Properties predicted by machine learning for materials that may not exist.

ML-r2SCAN gives Sr4CaAl3Pd4Pt3 (space group P3m1, #156) an interband contribution to ε_2 at 1.5 eV of 11.